Machine-learning estimates for known or invented materials.

Calculations on CuSrGe2O6 (C2/c) with ML-r2SCAN yield a CBM effective mass of 13.4 m_e.

With ML-PBEsol, we obtain for hexagonal CaZrB4 (P6/mmm, no. 191) a predicted band gap of 0.00 eV.